Surrogate-model predictions

formula  method  remark  interfacial work of separation [J/m^2]
tetragonal BiOCl(001) with a cubic ScPtSb(100) overlayer  ML-estimated r²SCAN+rVV10  -  0.51
orthorhombic Sb2S3(101) with an orthorhombic Rb2Se3(010) overlayer  ML-estimated r²SCAN+rVV10  -  0.37
cubic ZrO2(111) with a rhombohedral RbSmO2(0001) overlayer  ML-estimated r²SCAN+rVV10  -  0.36
Ce(111)/Zr-ended SrZrO3(010) interface  ML-estimated r²SCAN+rVV10  this method failed a lab check: a work of adhesion's change between two substrates  1.67
MoSi2-type OsAl2(001) with a cubic BP(110) overlayer  ML-estimated r²SCAN+rVV10  -  2.17
rhombohedral B6P(01-12) with a trigonal MgBe2N2(0001) overlayer  ML-estimated r²SCAN+rVV10  -  2.42
C2/m TaAs2(20-1) on C2/m Ti8Se3(20-1)  ML-estimated r²SCAN+rVV10  -  4.03
rutile RuO2(101) with a MAX-phase Ti2GaN(0001) overlayer  ML-estimated r²SCAN+rVV10  -  5.85
P6/mmm TiB2(10-11) on I-4 ZnAl2Se4(100)  ML-estimated r²SCAN+rVV10  this method failed a lab check: work of separation  0.85
monoclinic CuAl(001) with a bcc Na(100) overlayer  ML-estimated r²SCAN+rVV10  -  1.39
palmierite-type Ba3V2O8(0001) with a rhombohedral Bi(01-12) overlayer  ML-estimated r²SCAN+rVV10  this method failed a lab check: work of separation  0.28
tetragonal Pt3Ge(211) with a fcc Pd(100) overlayer  ML-estimated r²SCAN+rVV10  -  3.56